Surrogate-model predictions

| formula | functional | remark | work of separation [J/m^2] |
|---|---|---|---|
| Fd-3m ScNi2(100) on I4/mcm Mo5Si3(100) | surrogate r2SCAN+rVV10 | - | 4.3 |
| Pb(001) on BaWO4(001) (scheelite structure) | surrogate r2SCAN+rVV10 | this method failed a lab check: a work of adhesion's change between two substrates | 0.3 |
| I4/mmm NbPd3(112) on Fm-3m Ni(111) | surrogate r2SCAN+rVV10 | - | 4.2 |
| hexagonal NbGe2(10-11)/hexagonal YGa2(11-20) stack | surrogate r2SCAN+rVV10 | - | 2.4 |
| orthorhombic CuSe2(010)/rhombohedral B6P(10-11) stack | surrogate r2SCAN+rVV10 | this method failed a lab check: work of separation | 2.6 |
| film of Pb(001) on OsB2(210) | surrogate r2SCAN+rVV10 | this method has passed no lab check, and failed one on pairs that react | 1.5 |
| cubic PdSb2(100)/cubic NaCl(100) stack | surrogate r2SCAN+rVV10 | this method failed a lab check: work of separation | 0.2 |
| P-62m Pd2Si(11-21) on P21/c MoO2(10-1) | surrogate r2SCAN+rVV10 | - | 1.6 |
| orthorhombic IrGe(001)/trigonal Ta2C(01-11) stack | surrogate r2SCAN+rVV10 | - | 3.6 |
| tetragonal TaO2(100)/hexagonal Pt2Ge(10-11) stack | surrogate r2SCAN+rVV10 | - | 1.4 |
| orthorhombic LaRh(010)/cubic Yb(100) stack | surrogate r2SCAN+rVV10 | - | 1.4 |
| cubic Ag(100)/rhombohedral RbDyS2(0001) stack | surrogate r2SCAN+rVV10 | this method failed a lab check: work of separation | 0.3 |
| tetragonal TaO2(100)/orthorhombic NiSb2(010) stack | surrogate r2SCAN+rVV10 | - | 0.9 |
| C2/c Cu6Sn5(100) on Fd-3m YNi2(110) | surrogate r2SCAN+rVV10 | - | 3 |
| orthorhombic CrB4(100)/tetragonal FePt(100) stack | surrogate r2SCAN+rVV10 | - | 5.2 |
| cubic LuS(100)/orthorhombic Cu3Ge(001) stack | surrogate r2SCAN+rVV10 | - | 1.8 |
| cubic Nb(100)/trigonal Ni2In3(01-11) stack | surrogate r2SCAN+rVV10 | - | 3.1 |
| cubic LiI(111)/rhombohedral LiRhO2(0001) stack | surrogate r2SCAN+rVV10 | - | 0.9 |
| tetragonal NbRu(101)/tetragonal CuMnAs(100) stack | surrogate r2SCAN+rVV10 | - | 3.4 |
| I-42d CdGeAs2(100) on P213 ZrOS(100) | surrogate r2SCAN+rVV10 | - | 1.8 |
| tetragonal NbP(001)/orthorhombic K2Se3(010) stack | surrogate r2SCAN+rVV10 | this method failed a lab check: work of separation | 2.8 |
| hexagonal TaSi2(10-10)/cubic CoSi2(110) stack | surrogate r2SCAN+rVV10 | - | 3.5 |
| orthorhombic IrGe(001)/rhombohedral Y2C(10-14) stack | surrogate r2SCAN+rVV10 | - | 2.9 |
| rhombohedral Ba2NF(10-14)/orthorhombic LaAsTe(001) stack | surrogate r2SCAN+rVV10 | - | 1.2 |